However they are worded, all statements below give machine-learned estimates of the named method's results, not calculations or measurements. Some random noise has been added.

Checked the ML-estimated HSE binding energy of the complex (positive = bound) for neutral defects for a Zr(Ge)-C(Ge) pair in zinc-blende Si0.5Ge0.5 (ordered alloy phase) and got 0.22 eV.
Note on As on Ge's site next to interstitial Zr in zinc-blende SiGe (F-43m, an ordered alloy): binding energy of the complex (energy cost of separating the pair) for neutral pair from neutral constituents with ML-estimated HSE is 0.3 eV.
In this work, the pair binding energy (neutral defects, isolated defects minus complex) for a P–Co defect pair (P(Ge)–Co(i)) in α-germanium at the ML-estimated HSE level is 1.0 eV.
The table lists the ML-estimated HSE interstitial detachment energy (cost of moving the added interstitial far from the cluster, all species neutral) for Na at an interstitial site attached to the vacancy-dopant cluster As2V in diamond-cubic Ge (Fd-3m) as 1.6 eV.
ML-estimated HSE puts the pairing energy (neutral defects, energy released on pairing) for a substitutional Br atom paired with a substitutional Br atom (Br_Si–Br_Si) in diamond cubic Si (Fd-3m) at 2.5 eV.
For a system consisting of the complex formed when F at an interstitial site joins a vacancy with three Ge on neighbouring lattice sites in elemental silicon, the ML-estimated HSE neutral-interstitial binding energy is about 2.8 eV.
